Surrogate-model predictions

We ran estimated r2SCAN+rVV10 on P63/mmc Mg(0001) on P-43m Cu3VS4(110) (remark: this method failed a lab check: work of separation) and found that its interfacial work of separation is 1.01 J/m2. We ran estimated r2SCAN+rVV10 on Fm-3m Al(110) on P3221 SiO2(10-11) (remark: this method failed a lab check: work of separation) and found that its interfacial work of separation is 2.15 J/m2. We ran estimated r2SCAN+rVV10 on a Nb5Si3(101)/B6O(01-12) stack (remark: this method failed a lab check: work of separation) and found that its interfacial work of separation is 4.17 J/m2. We ran estimated r2SCAN+rVV10 on a MoP(10-10)/hexagonal La(0001) stack and found that its interfacial work of separation is 3.48 J/m2. We ran estimated r2SCAN+rVV10 on a Nb3Ge(111)/LiTl(111) stack and found that its interfacial work of separation is 2.1 J/m2. When the baddeleyite-type HfO2(001)–Hf(0001) interface is calculated with estimated r2SCAN+rVV10 (remark: this method failed a lab check: a work of adhesion's change between two substrates), the interfacial work of separation is 2.63 J/m2. When I4/mcm CuAl2(110) on C2/m Ni3Sn4(001) is calculated with estimated r2SCAN+rVV10, the interfacial work of separation is 2 J/m2. We ran estimated r2SCAN+rVV10 on a CdTe(100)/CrN(100) stack and found that its interfacial work of separation is 0.67 J/m2. When R-3m PtTe(0001) on Pm-3m NdZn(111) is calculated with estimated r2SCAN+rVV10, the interfacial work of separation is 1.99 J/m2. When the ThO2(111)–Pt3Sn(111) interface is calculated with estimated r2SCAN+rVV10 (remark: this method failed a lab check: a work of adhesion's change between two substrates), the interfacial work of separation is 1.02 J/m2. We ran estimated r2SCAN+rVV10 on a ZrS2(0001)/Bi2Te3(0001) stack and found that its interfacial work of separation is 0.23 J/m2. When a Cu2CdSnS4(001)/Sr2Sn(001) stack is calculated with estimated r2SCAN+rVV10, the interfacial work of separation is 1.23 J/m2. We ran estimated r2SCAN+rVV10 on I4/mcm Mo2B(211) on R32 Ni3Se2(10-11) and found that its interfacial work of separation is 2.96 J/m2. When a ScAl3(100)/ZnF2(100) stack is calculated with estimated r2SCAN+rVV10 (remark: this method failed a lab check: work of separation), the interfacial work of separation is 1.79 J/m2. We ran estimated r2SCAN+rVV10 on a ScPO4(110)/RuGa2(010) stack and found that its interfacial work of separation is 0.48 J/m2. We ran estimated r2SCAN+rVV10 on a β-Co(111)/BaSnO3(100) stack (remark: this method failed a lab check: work of separation) and found that its interfacial work of separation is 1.81 J/m2. We ran estimated r2SCAN+rVV10 on a TmAu(110)/trigonal SiO2(10-11) stack (remark: this method failed a lab check: work of separation) and found that its interfacial work of separation is 3.05 J/m2. When a TbHg(100)/ZrSe3(001) stack is calculated with estimated r2SCAN+rVV10 (remark: this method failed a lab check: work of separation), the interfacial work of separation is 2.57 J/m2. When an Au(111)/TaNi3(010) stack is calculated with estimated r2SCAN+rVV10, the interfacial work of separation is 3.46 J/m2. We ran estimated r2SCAN+rVV10 on a TbHg(110)/Sr2SnS4(100) stack (remark: this method failed a lab check: work of separation) and found that its interfacial work of separation is 1.67 J/m2. We ran estimated r2SCAN+rVV10 on a hexagonal NbN(10-10)/Pd3S(001) stack and found that its interfacial work of separation is 1.86 J/m2. When a SrCO3(100)/CdP2(100) stack is calculated with estimated r2SCAN+rVV10, the interfacial work of separation is 0.47 J/m2. We ran estimated r2SCAN+rVV10 on a TiGe2(111)/SrNb2O6(011) stack (remark: this method failed a lab check: work of separation) and found that its interfacial work of separation is 0.72 J/m2. When an Y5Si3(0001)/KTbS2(0001) stack is calculated with estimated r2SCAN+rVV10 (remark: this method failed a lab check: work of separation), the interfacial work of separation is 0.92 J/m2.